Estimates for ideal, clean interfaces

ML-estimated r2SCAN+rVV10 predicts that bcc molybdenum(110) on a tetragonal Ca₄As₂O(101) substrate (remark: this method failed a lab check: work of separation) has a work of separation W_sep of 1.94 J/m2.

ML-estimated r2SCAN+rVV10 gives cubic potassium selenide (110) on a cubic rubidium sulfide (110) substrate a work of separation W_sep of 0.66 J/m2.

ML-estimated r2SCAN+rVV10 gives monoclinic Gd₃BiO₃(100) on an orthorhombic silver sulfate (011) substrate a work of separation W_sep of 1.73 J/m2.

ML-estimated r2SCAN+rVV10 predicts that cubic niobium monoxide (100) on a half-Heusler ZrCoBi(110) substrate (remark: this method failed a lab check: work of separation) has a work of separation W_sep of 2.8 J/m2.

ML-estimated r2SCAN+rVV10 predicts that P63/mmc Ho(0001) on Fm-3m Rb2S(111) (remark: this method failed a lab check: work of separation) has a work of separation W_sep of 0.58 J/m2.

ML-estimated r2SCAN+rVV10 gives hexagonal Hf₅Ge₃(101̄0) on an orthorhombic beryllium silicon nitride (010) substrate (remark: this method failed a lab check: work of separation) a work of separation W_sep of 2.84 J/m2.

ML-estimated r2SCAN+rVV10 predicts that Fm-3m Pt(100) on Fm-3m PbTe(110) (remark: this method failed a lab check: work of separation) has a work of separation W_sep of 2.17 J/m2.

ML-estimated r2SCAN+rVV10 predicts that cubic lead titanate (110) on a tetragonal terbium oxytelluride (103) substrate has a work of separation W_sep of 1.42 J/m2.

ML-estimated r2SCAN+rVV10 gives monoclinic Ir₄Si₅(001) on an orthorhombic YGe(111) substrate a work of separation W_sep of 2.45 J/m2.

ML-estimated r2SCAN+rVV10 predicts that cubic V₃Sn(100) on a tetragonal zinc silicon arsenide (100) substrate (remark: this method failed a lab check: work of separation) has a work of separation W_sep of 2.38 J/m2.

ML-estimated r2SCAN+rVV10 predicts that Cmc21 BaMgF4(010) on P42/ncm AuI(001) has a work of separation W_sep of 0.2 J/m2.

ML-estimated r2SCAN+rVV10 gives zinc-blende beryllium telluride (100) on a cubic strontium zirconate (100) substrate a work of separation W_sep of 1.88 J/m2.